Machine-learning estimates, not calculations

tetragonal AlInAs$_{2}$(112) [zincblende (110)] on a cubic Rb$_{2}$Se(110) substrate | ML-r2SCAN+rVV10 | work of interfacial separation: 0.64 J/m^2
bcc Na(110) on a trigonal SiO$_{2}$(01$\bar{1}$1) substrate | ML-r2SCAN+rVV10 (remark: this method failed a lab check: work of separation) | work of interfacial separation: 2.07 J/m^2
B$_{27}$-TiB(001) on a hexagonal Tm(0001) substrate | ML-r2SCAN+rVV10 | work of interfacial separation: 3.75 J/m^2
Mo(110) on MoSi2(001) (molybdenum disilicide structure) | ML-r2SCAN+rVV10 (remark: this method has passed no lab check, and failed one on pairs that react) | work of separation (WoS): 4.68 J/m^2
Fd-3m C(111) on F-43m AlP(111)A | ML-r2SCAN+rVV10 | work of interfacial separation: 3.38 J/m^2
pyrite-type PdSb$_{2}$(110) on a B2 ErMg(110) substrate | ML-r2SCAN+rVV10 | work of interfacial separation: 2.76 J/m^2
cubic CaO(100) on a rhombohedral ScBO$_{3}$(10$\bar{1}$4) substrate | ML-r2SCAN+rVV10 | work of interfacial separation: 0.69 J/m^2
cubic ZrOS(110) on a cubic ZnSe(110) substrate | ML-r2SCAN+rVV10 | work of interfacial separation: 1.09 J/m^2